These calculated values have been blurred a little, so none is exact.

Approximate r2SCAN+rVV10 with HSE06 band edges | PbI2 on BiClTe | ΔEc (top layer relative to the bottom layer) | 0.37 eV
The approximate r²SCAN result for the energy of the lowest-lying structure found with net charge +3 and pair distance 4.3 Å, referenced to the closest pair of a V_{O}-F_{O} pair in rutile GeO2 is -0.2 eV.
For 1L-GaSe/Cu(110), approximate r2SCAN+rVV10 gives the unrelaxed interfacial cleavage energy as 0.6 J/m2.
For a system consisting of Ccce AuSn4(001) on C2/m Sr2Ru3O10(100), the approximate r2SCAN+rVV10 ideal work of separation is 1.4 J/m2.
Q: What is the approximate HSE06 + spin-orbit coupling ΔEv (first layer relative to the second layer) for GaP0.625Sb0.375/Ge0.96875Sn0.03125 on Ge(110)? A: -0.49 eV.
Q: What is the approximate r2SCAN+rVV10 with HSE06 band edges ΔEv (bottom layer relative to the top layer) for a vertical SnSe2/HfSeS heterostructure of monolayers (remark: this method failed a lab check: barrier for holes)? A: 0.3 eV.
Approximate r²SCAN predicts the (+/3+) CTL above the VBM for a vacancy of O next to interstitial H in monoclinic ZrO2 (P21/c) (remark: the atom fills the vacancy) to be about 1.96 eV.
Within approximate HSE, the Eb (> 0 is attractive) for neutral pair from neutral constituents for Na on Ca's site next to O on F's site in CaF2 (Fm-3m) (remark: the host may rearrange around Na_Ca–O_F(0)) comes to about 1.39 eV.
Note on diffusion of the Mo_{Al}-V_{Al} complex in Al (Fm-3m, fcc): formation energy of a vacancy with approximate r²SCAN is about 0.70 eV.
With approximate HSE, the substitutional impurity energy on the germanium site in the second atomic plane of Si0.5Ge0.5, referenced to the principal interface site for Se in place of Ge or Si at the interface of Si0.5Ge0.5 on Ge(001) (1.55×10¹⁴ per cm²) (remark: the alloy is an ordered stand-in) is about 0.0 eV.
Approximate r²SCAN puts the migration energy along [1 0 0] for W migration by the interstitial mechanism in HfO2 (Pca21, polar orthorhombic, charge +2) at about 2.59 eV.
The segregation energy relative to the bulk for the arsenic impurity occupying silicon site 1 in plane 3, surrounded by 4 Si, at an amorphous Ti0.33Si0.67 contact on silicon (sample 1), according to approximate r2SCAN (VASP, relaxed, k points: 4), is about -0.8 eV.
We report the approximate HSE06 (Ansatz, unrelaxed) segregation energy relative to the bulk for the phosphorus impurity occupying silicon site 4 in plane 2, surrounded by 4 Si, at an amorphous Pt0.50Si0.50 contact on silicon (sample 2) as about -0.7 eV.
The approximate r²SCAN (−/0) CTL above the VBM for Mg on Al's site next to Zn on Al's site in wurtzite AlN (P63mc) is about 0.04 eV.
For Sb for Ge in plane 4 (site 3, with 1 Ge and 3 Si as neighbours) at a contact of amorphous Ti0.50(Si,Ge)0.50 on Si0.5Ge0.5, sample 6, we find the approximate HSE06 + spin-orbit coupling electron Schottky barrier shift ΔφBn to be about -0.7 eV.
Estimated mean segregation energy ΔE_seg per point defect for the Ru(11-22) GB with C_i at site 2 (approximate r²SCAN): about -0.15 eV.
Note on the Ta(Na) alloy at 500 K: grain boundary segregation free energy with approximate r²SCAN is about -1.1 eV.
In approximate HSE, the Em (3D) associated with diffusion of the Cl_{Se}-V_{Se} complex in ZnSe (F-43m, zinc-blende, triply positive) (remark: The guest and the vacancy have formal charges of one sign, so they may repel, and be kept together only by the definition) is 1.15 eV.
